# Machine-learning estimates for known or invented materials

PdAl2 (I4/mmm), (105) surface
functional: an ML model of the study of adsorption in HSE06 (starting from r2SCAN's structures)
adsorption energy of O by HSE06: -1.59 eV

ZrMnSe₂S (P1, no. 1)
functional: ML-r2SCAN and r2SCAN+rVV10
static permittivity: 25.4

Sb5Ru2O12 (C2/m), Ru and Sb on each other's sites, charge: 0
functional: ML-r2SCAN
energy to exchange two nearby atoms: 2.20 eV

KCu₂Pt₃(112̄2) surface (P6/mmm, no. 191)
functional: ML-r2SCAN+rVV10
work function: 4.15 eV